compound; space group; functional; result
Ag3 Ba1 In6 Rh3; C2/m, No. 12; ML-r2SCAN meta-GGA; formation enthalpy with spin-orbit coupling -0.32 eV atom⁻¹
Dy2 O9 Ti3; C2/m, No. 12; ML-r2SCAN meta-GGA; stiffness coefficient c66 105.6 GPa